Machine-learning estimates, not calculations

Pnma PbBi2S4(001) on P43212 Cu2S(101); ML-predicted r2SCAN+rVV10; work of separation: 0.84 J/m2
pentaniobium trisilicide (101) on nickel diantimonide (010); ML-predicted r2SCAN+rVV10; work of separation: 2.39 J/m2
sodium azide (01-12) on ditellurium pentoxide (001); ML-predicted r2SCAN+rVV10; work of separation: 0.45 J/m2
PrCd(111) on Ba3P2O8(0001); ML-predicted r2SCAN+rVV10 (remark: this method failed a lab check: work of separation); work of separation: 0.97 J/m2
Fddd TiSi2(111) on R3m NiS(02-21); ML-predicted r2SCAN+rVV10; work of separation: 2.1 J/m2
I4/mcm Zr2Ni(101) on Pna21 CdP2(010); ML-predicted r2SCAN+rVV10 (remark: this method failed a lab check: work of separation); work of separation: 2.32 J/m2
LaCu2(0001) on Ag5SbS4(010); ML-predicted r2SCAN+rVV10 (remark: this method failed a lab check: work of separation); work of separation: 2.13 J/m2
Cmcm VB(001) on R-3m Bi4Se3(0001); ML-predicted r2SCAN+rVV10; work of separation: 1.77 J/m2
pentatungsten trisilicide (110) on tin monosulfide (100); ML-predicted r2SCAN+rVV10 (remark: this method failed a lab check: work of separation); work of separation: 1.48 J/m2
Pt2B(0001) on FeCo(110); ML-predicted r2SCAN+rVV10; work of separation: 3.72 J/m2
P4/mmm MnPt(110) on I4/mmm TiGa3(101); ML-predicted r2SCAN+rVV10; work of separation: 3.41 J/m2
TmTl(111) on triiron aluminide (111); ML-predicted r2SCAN+rVV10; work of separation: 2.89 J/m2